Estimates, from a fitted model

Each compound, then its ML-estimated volume per atom [Å³]
ErZn3: 18.21
AgMnAsO3F3: 12.83
GdCoSn (space group Pnma): 20.7
In1.6P0.4Pt: 19.50
BaH8C6IN2: 12.97
MnH8SeO8: 9.59
Ni3Hg5P24W3Au6: 17.73
Nb3VSe6: 19.53
orthorhombic SrSi2In2O8 (space group Pnma): 12.95
tetragonal Er9P5Cl5 (space group P4/n): 23.2
SnK2BaS4: 28.7
K2P2PbO7: 15.16
Sr0.16Ti3Ag1.84Bi4O12: 13.24
orthorhombic V2H (space group C222): 9.77
Sr2IrHfO6: 12.91
Tl2B10H6O19: 10.79